Estimates, from a fitted model

For each compound: ML-estimated a-axis length [Å]; ML-estimated thermal conductivity κ [W/(m K)]; ML-estimated Hill shear modulus [GPa]; ML-estimated highest optical phonon frequency [cm-1]; ML-estimated Debye characteristic temperature [K]
O9Pb3S (#147) | 6.85 2.59 27.7 1003 250
Cl6Cs2KPr (#225) | 11.20 0.70 8.4 264 160
Pt10.4Be2.6Yb (#226) | 6.91 20.9 81 381 260
BaCo2In9 (#191) | 8.38 27.3 29.4 207 210
AlB2Hf2Os5 (#127) | 8.68 16.3 149 576 360
B1.1Rh0.97Co0.03 (#194) | 3.835 31.8 116 679 520
HfP2Pt4 (#136) | 7.55 6.7 54 394 230
Ge2In4NiTm2 (#139) | 4.866 16.7 32.5 220 220
CeFe11V (#139) | 8.98 9.4 64 361 360
SmNiB3 (Pm-3m) | 3.929 21.2 115 821 580
Rb2NiCuC6N6 (Fm-3m) | 10.35 1.72 15.1 2092 270
BBeOP (#166) | 3.446 35.1 118 1006 890
Co3Ge0.04P0.96 (#82) | 9.84 2.80 74 431 430
Mn3Cu0.43Zn0.57N0.95 (Pm-3m) | 4.010 8.6 84 596 440
Na0.75Li0.25NiFeF6 (P42/mnm) | 5.995 3.25 31.7 621 420
Sm2Si0.92Al0.5O5.08N3.5 (#113) | 8.69 2.37 52 1512 440
CaS2O6F2 (P-3) | 6.33 1.65 11.8 1239 290
AsYb2 (#139) | 5.045 1.88 31.5 164 210
Nb2O9Sr3Zn (#164) | 5.350 2.15 63 825 400
B2CrNi5Sc2 (#127) | 9.79 6.0 88 573 470
GdNa (#227) | 6.60 17.3 9.0 140 160
Sr3Cr0.9Mn0.1H0.22N3 (P63/m) | 9.43 2.04 32.9 1082 320
Cl6Mn6Na (#205) | 8.94 1.12 15.1 337 240
ordered YBr0.25Cl0.75O (#129) | 3.933 3.41 35.0 559 320